The ML-estimated Debye temperature of Na6Tl2S3 is roughly 230 K.
The ML-estimated Debye temperature of Na$_{2}$Ti$_{2}$Bi$_{2}$O (sodium titanium bismuth oxide) (#139) is roughly 170 K.
The ML-estimated Debye temperature of Sc(FeGe)$_{2}$ is roughly 370 K.
The ML-estimated Debye temperature of Ca$_{1.94}$Cu$_{0.06}$BaO$_{3}$ (calcium copper barium oxide) is roughly 450 K.
The ML-estimated Debye temperature of AlNbCu2 is roughly 250 K.
The ML-estimated Debye temperature of TbGaSi is roughly 360 K.
The ML-estimated Debye temperature of HgTe$_{2}$H$_{5}$C$_{4}$O$_{15}$ is roughly 230 K.
The ML-estimated Debye temperature of SmCdCu4 is roughly 270 K.